Surrogate-model predictions

Within ML-predicted HSE06, Re on W's site next to interstitial Cr in 2H-WS2 [P63/mmc] (remark: shallow levels aren't counted) is found to have a transition level ε(2+/+) measured down from the CBM of 1.33 eV.
Within ML-predicted HSE06, Nb on Mo's site next to Y on Mo's site in 2H-MoS2 [P63/mmc] (remark: shallow levels aren't counted) is found to have a transition level ε(-/2-) measured down from the CBM of 1.03 eV.